Neural-network predictions:

When the interface of BaxSr1−xZrO3 (x = 0.5) with LaYO3 on a (001) SrSnO3 substrate is calculated with an ML model of a dielectric-dependent hybrid+SOC (remark: this method failed a lab check), the Ev(Ba0.5Sr0.5ZrO3) - Ev(LaYO3) is -0.44 eV.
We ran an ML model of a dielectric-dependent hybrid+SOC on the interface of SrZrO3 with LaScxIn1−xO3 (x = 0.5) on a (001) PbHfO3 substrate (remark: this method failed a lab check) and found that its Ev(SrZrO3) - Ev(LaSc0.5In0.5O3) is -0.52 eV.